Estimated by a model fitted to DFT

CuTe(001) deposited on Ca3AsN(110) by ML-r2SCAN+rVV10 (remark: this method failed a lab check: work of separation) -> work per unit area to separate the interface into two free surfaces 0.66 J/m^2
Co2B(101) deposited on CeO2(111) by ML-r2SCAN+rVV10 (remark: this method failed a lab check: work of separation) -> work per unit area to separate the interface into two free surfaces 1.87 J/m^2
ScTe(10-11) deposited on Li(110) by ML-r2SCAN+rVV10 -> work per unit area to separate the interface into two free surfaces 1.12 J/m^2
Hf3Si2(100) deposited on AgInSe2(110) by ML-r2SCAN+rVV10 (remark: this method failed a lab check: work of separation) -> work per unit area to separate the interface into two free surfaces 2.38 J/m^2
Ga(010) on YPO4(100) (zircon structure) by ML-r2SCAN+rVV10 (remark: this method failed a lab check: a work of adhesion's change between two substrates) -> reversible work per unit area to separate the interface into two free surfaces 0.42 J/m^2
ZrGe(001) deposited on In(110) by ML-r2SCAN+rVV10 -> work per unit area to separate the interface into two free surfaces 1.47 J/m^2
NbSe2(0001) deposited on CaCd2Sb2(0001) by ML-r2SCAN+rVV10 (remark: this method failed a lab check: work of separation) -> work per unit area to separate the interface into two free surfaces 0.59 J/m^2
P-3m1 AgScSe2(10-10) on Pnma SrSnO3(010) by ML-r2SCAN+rVV10 -> work per unit area to separate the interface into two free surfaces 1.35 J/m^2
CeO2(110) deposited on K3Sb(0001) by ML-r2SCAN+rVV10 -> work per unit area to separate the interface into two free surfaces 0.85 J/m^2
W5Si3(110) deposited on SmRh(111) by ML-r2SCAN+rVV10 -> work per unit area to separate the interface into two free surfaces 3.86 J/m^2
P42/mnm MoO2(100) on Cmcm Ca3VN3(010) by ML-r2SCAN+rVV10 (remark: this method failed a lab check: work of separation) -> work per unit area to separate the interface into two free surfaces 1.48 J/m^2
ZnSb(001) deposited on MgI2(01-11) by ML-r2SCAN+rVV10 -> work per unit area to separate the interface into two free surfaces 0.2 J/m^2
Mo3Ga(111) deposited on Pt2Ge3(100) by ML-r2SCAN+rVV10 -> work per unit area to separate the interface into two free surfaces 4.16 J/m^2
R-3m Ti5Al2C3(0001) on Pnma Cr3C(011) by ML-r2SCAN+rVV10 -> work per unit area to separate the interface into two free surfaces 4.59 J/m^2
SrIn2P2(0001) deposited on Ag2BaSnS4(100) by ML-r2SCAN+rVV10 -> work per unit area to separate the interface into two free surfaces 1.19 J/m^2
Fm-3m TmN(100) on P63mc PbI2(0001) by ML-r2SCAN+rVV10 -> work per unit area to separate the interface into two free surfaces 0.33 J/m^2
ScPt3(100) deposited on Pb2OClF(010) by ML-r2SCAN+rVV10 (remark: this method failed a lab check: work of separation) -> work per unit area to separate the interface into two free surfaces 0.9 J/m^2
ErAs(100) deposited on CaHI(001) by ML-r2SCAN+rVV10 (remark: this method failed a lab check: work of separation) -> work per unit area to separate the interface into two free surfaces 0.43 J/m^2
Ti2AlC(0001) deposited on ThTe(111) by ML-r2SCAN+rVV10 -> work per unit area to separate the interface into two free surfaces 2.61 J/m^2
LuRh2(110) deposited on β-W(100) by ML-r2SCAN+rVV10 -> work per unit area to separate the interface into two free surfaces 5.15 J/m^2
TiGe2(010) deposited on Nb5Ge3(110) by ML-r2SCAN+rVV10 -> work per unit area to separate the interface into two free surfaces 3.3 J/m^2
P63/mmc V2AlC(0001) on P-3m1 PtSe2(0001) by ML-r2SCAN+rVV10 -> work per unit area to separate the interface into two free surfaces 2.46 J/m^2
Pm-3m YPt3(110) on F-43m BeTe(110) by ML-r2SCAN+rVV10 (remark: this method failed a lab check: work of separation) -> work per unit area to separate the interface into two free surfaces 2.17 J/m^2
TiC(100) deposited on Na2HgO2(001) by ML-r2SCAN+rVV10 (remark: this method failed a lab check: work of separation) -> work per unit area to separate the interface into two free surfaces 0.42 J/m^2
Fddd Ag2SO4(011) on Fm-3m NaI(110) by ML-r2SCAN+rVV10 -> work per unit area to separate the interface into two free surfaces 0.71 J/m^2
BiOF(001) deposited on monoclinic BiVO4(010) by ML-r2SCAN+rVV10 -> work per unit area to separate the interface into two free surfaces 0.66 J/m^2
CoSi(110) deposited on Nb3Te(110) by ML-r2SCAN+rVV10 -> work per unit area to separate the interface into two free surfaces 4.97 J/m^2
La2BiO2(103) deposited on cubic CuI(110) by ML-r2SCAN+rVV10 (remark: this method failed a lab check: work of separation) -> work per unit area to separate the interface into two free surfaces 0.57 J/m^2
P6/mmm YB2(10-11) on R-3c AlF3(01-12) by ML-r2SCAN+rVV10 (remark: this method failed a lab check: work of separation) -> work per unit area to separate the interface into two free surfaces 0.99 J/m^2
Y3Ge5(001) deposited on FePt(101) by ML-r2SCAN+rVV10 -> work per unit area to separate the interface into two free surfaces 2.54 J/m^2
La4Ti3O12(0001) deposited on BaCu2Se2(001) by ML-r2SCAN+rVV10 -> work per unit area to separate the interface into two free surfaces 0.9 J/m^2
Ge(100) deposited on cubic CsPbBr3(100) by ML-r2SCAN+rVV10 -> work per unit area to separate the interface into two free surfaces 0.48 J/m^2